Estimates, from a fitted model

# ML-estimated characteristic Debye temperature [kelvins]; ML-estimated heat conductivity [W/(m K)]
CeNiAs: 280, 2.94
BaSc2Si9: 483, 11.5
ZrCo2Pb: 302, 18.0
TaReGe: 303, 7.6
W0.23Sb0.77: 241, 6.3
Pnma CaHfS3: 316, 1.74
PbSe0.71S0.29: 168, 1.41
Yb2Mn14Co3: 357, 3.95
LaSPb: 188, 8.6
LuReSi: 284, 8.4
Na3Pr2ScSe6: 246, 1.71
Pd0.0558Ir0.8742Te2: 209, 7.2
ErGe2Zn3: 320, 9.8
Ni4Sb6.79Si5.21 (Im-3, #204): 310, 19.3
I7Nb3: 143, 1.24
SrNi4Bi12 (Im-3, #204): 150, 7.5
Zr0.5As1.4P0.5Se0.5 (P4/nmm, #129): 307, 2.57
Nb0.8CoSb0.9Te0.1: 352, 4.45
R-3 BiGeTe3: 163, 0.74
NdZrPt4: 264, 10.2
Zn8Fe5: 346, 14.9
Nd0.147Pr0.833Bi0.81Te1.21: 186, 7.4
TiIrBi: 243, 8.0
Immm Sr5STe4: 219, 3.26